{"compound": "Ni3V2O8", "space_group": "C2", "method": "ML-HSE06, on the structure from r²SCAN+U", "optical dielectric constant": 4.7}
{"compound": "CoMnO4", "space_group": "Pmm2", "method": "ML-r²SCAN+U and HSE06", "optical dielectric constant": 7.6}
{"compound": "U12Ni6Si", "space_group": "Im-3", "method": "ML-r2SCAN", "K_0 [GPa]": 112}
{"compound": "Pm-3m TiIr3(100)/I4/mcm CsN3(100)", "method": "ML-r²SCAN+rVV10 with HSE06 band edges", "remark": "this method failed a lab check", "Schottky barrier height for electrons [eV]": 2.5}